Calculated results with some random noise added

An interstitial H atom next to a single B atom replacing C in 3C-SiC was studied in approximate HSE06, where its transition level above valence band (+1/0) equals 0.47 eV.